Machine-learning estimates, not calculations

Calculations on a Mg_Si-Sc_C pair in 4H-SiC with ML-estimated HSE06 yield an E_b (> 0 is attractive) for neutral pair from neutral constituents of 3.04 eV.
Calculations on a Si_Zn-Kᵢ pair in InGaZnO₄ [P2/m] (an ordered alloy) with ML-predicted HSE06 yield an E_b (> 0 is attractive) for Si_Zn[+2] + Kᵢ[+1] ⇌ (Si_Zn–Kᵢ)[+3] of -0.66 eV.
With ML-predicted HSE06, we obtain for interstitial Fe next to interstitial Li in diamond cubic Si [Fd-3m] an E_b (> 0 is attractive) for Feᵢ[0] + Liᵢ[+1] ⇌ (Feᵢ–Liᵢ)[+1] of 0.17 eV.
With ML-predicted HSE06, we obtain for a Naᵢ-Oᵢ pair in monoclinic ZrO₂ [P2₁/c] an E_b (> 0 is attractive) for Fermi energy at mid-gap of 0.83 eV.